Predictions of a model fitted to DFT for materials that may not exist

Calculations on Nb4SiBi12Te10O20 (P2_1, no. 4) with ML-r²SCAN yield an electron effective mass m* of 0.48 m_0. With ML-r2SCAN+rVV10, we obtain for C11H10Br2 (P-1) an electron effective mass m* of 3.7 m_0. Calculations on Na2La2PaS6 (C2/m) with ML-r2SCAN+rVV10 yield an electron effective mass m* of 2.00 m_0. Calculations on Ge14H16F2O4 (Pc, no. 7) with ML-r2SCAN+rVV10 yield an electron effective mass m* of 0.99 m_0.